Machine-learning estimates, not calculations

Calculations on Sn substituting for Al immediately neighbouring the Y_Al substitutional defect in wurtzite AlN with ML-predicted HSE06 (remark: shallow levels aren't counted) yield a transition level below conduction band (+1/-1) of 1.23 eV. With ML-estimated HSE06, we obtain for Cu at an interstitial site and Ge occupying one C site on neighbouring sites in 4H-SiC (remark: shallow levels aren't counted) a +1/-1 level below the conduction band minimum of 0.45 eV.